Formula  Symmetry  Method  Single-crystal elastic constant C12 [GPa]
monoclinic Ba15Sr3Ca2Sn12Ge8  Pm, No. 6  ML-r2SCAN  18
monoclinic Gd3Zr3Ga8  C2/m, No. 12  ML-r2SCAN  66
tetragonal Pd3Fe2Pt3In  I-4, No. 82  ML-r2SCAN  169
wurtz-stannite Cu2CdSnS4  -  ML-r2SCAN  57
cubic MgZnIn  F-43m, No. 216  ML-r2SCAN  33
La2Mg4ZnIn  Amm2  ML-r2SCAN  38
monoclinic La4SnSeTe2  P2/m, No. 10  ML-r2SCAN+rVV10  31
trigonal Pu(HPO3)2  P-3m1, No. 164  ML-r2SCAN+rVV10  51
tetragonal SrAg2Bi2  P4/nmm, No. 129  ML-r2SCAN+rVV10  47
tetragonal Mg4ScAg  P4/mmm, No. 123  ML-r2SCAN  25
rhombohedral ZrTi2As9  R-3m, No. 166  ML-r2SCAN  60
tetragonal Co9Lu3C  P4/mmm, No. 123  ML-r2SCAN  102